Machine-learning estimates, not calculations

With ML-predicted r2SCAN+rVV10, we obtain for the Pm-3m CoAl(110)/P63/mmc ZrNi3(10-10) interface a work of separation of 4.13 J/m². With ML-predicted r2SCAN+rVV10, we obtain for the I4/mmm WSi2(001)/P42/mnm V8N(100) interface a work of separation of 4.99 J/m². Calculations on the C2/m Pt3Si(11-1)/Fm-3m Pd(100) interface with ML-predicted r2SCAN+rVV10 yield a work of separation of 3.56 J/m². Calculations on the Pm-3n Nb3Pt(110)/P6/mmm TiB2(10-11) interface with ML-predicted r2SCAN+rVV10 yield a work of separation of 4.62 J/m².